A fitted model's guesses

RbSr2Dy2Ge2O8(AsO4) (space group I41/acd) by ML-HSE06 hybrid DFT (remark: 4f levels left out) => estimated minimum direct band gap 4.98 eV
yttrium oxyfluoride (space group P2_1/c), Zr(Y) by ML-r²SCAN with HSE06 band edges (remark: further charges may be stable) => donor level (+/0) below Ec 1.25 eV
C17H16N4I (space group P-1) by ML-r²SCAN+rVV10 shifted to the HSE06 gap => index of refraction at 589 nm 1.92
As5InLa8 (space group I-4) by ML-r²SCAN+rVV10 => formation energy with SOC -1.40 eV per atom